A fitted model's guesses for possibly hypothetical materials (not first-principles results).

We ran ML-r2SCAN on SnTi/Al2O3 (remark: a learned potential made the glass; this method failed a lab check) and found that its effective work function (EWF) is 4.12 eV. We ran ML-r2SCAN on largely disordered Tc3Sr/ZrO2 (remark: a learned potential made the glass; this method failed a lab check) and found that its effective work function (EWF) is 3.54 eV. We ran ML-r2SCAN on crystalline Ti3MoN4 on amorphous Al2O3 with 2 O/nm² between them (remark: a learned potential made the glass; this method failed a lab check) and found that its effective work function (EWF) is 4.44 eV. We ran ML-r2SCAN on Os3Ti/HfO2, with 7 O/nm² at the interface (remark: a learned potential made the glass; this method failed a lab check) and found that its effective work function (EWF) is 4.73 eV. When crystalline NbRu/HfO2, with 4.5 O/nm² at the interface is calculated with ML-r2SCAN (remark: a learned potential made the glass; this method failed a lab check), the effective work function (EWF) is 4.37 eV. We ran ML-r2SCAN on crystalline Ti3Au/ZrO2 (remark: a learned potential made the glass; this method failed a lab check) and found that its effective work function (EWF) is 3.69 eV. When crystalline MoTiC2/Al2O3 is calculated with ML-r2SCAN (remark: a learned potential made the glass; this method failed a lab check), the effective work function (EWF) is 4.17 eV. When Tl3Al/SiO2 is calculated with ML-r2SCAN (remark: a learned potential made the glass; this method failed a lab check), the effective work function (EWF) is 3.72 eV.